Predictions of a model fitted to DFT for real and hypothetical materials

## Co₃Ni₃Cu(213̄0) slab in #191
ML-DFT (r2SCAN) results
work function: 4.63 eV

## Zn₄Se₃S in #160, N substituting for S, in the growth that favours it most
ML-r²SCAN with HSE06 band edges results
remark: further charges may be stable
formation energy with Fermi level in mid gap: 1.56 eV

## W(110) in contact with CaMoO₄(001)
ML-r²SCAN+rVV10 with HSE06 band edges results
electron barrier: 0.67 eV

## Eu6Nb12Fe3Bi8S42 in F222
ML-DFT (r2SCAN) results
energy of formation: -1.18 eV per atom

## BaTlAlTe4 in P4/nbm, N on Te's site
ML-hybrid DFT (HSE06) results
remark: further charges may be stable
transition level above valence band (0/-1): 0.30 eV

## CdGaPS in #160, Eu substituting for Cd, in the growth that favours it most
ML-r²SCAN with HSE06 band edges results
remark: further charges may be stable
formation energy with Fermi level in mid gap: 1.75 eV

## Sr₂Ag₃RuO₆ in #12
ML-DFT (r2SCAN) results
hole mass: 2.50 m_e

## GeS(100) [Pnma] covered by ZnGa₂Se₄(100) [I4̄]
ML-r²SCAN+rVV10 results
remark: this method failed a lab check
work of separation: 0.18 J/m²

## Mg₉Sc₁₆In₃Cu₃Au in #99
ML-DFT (r2SCAN) results
estimated band gap: 0.00 eV

## BaAl6CdO12 in Pnnm
ML-DFT (r2SCAN) results
energy of formation: -2.95 eV per atom

## PuSi2 in I41/amd
ML-DFT (r2SCAN) results
plasma frequency: 2.04 eV

## MoSe₂(0001) [P6₃/mmc] covered by AgInSe₂(101) [I4̄2d]
ML-r²SCAN+rVV10 results
remark: this method failed a lab check
work of separation: 0.23 J/m²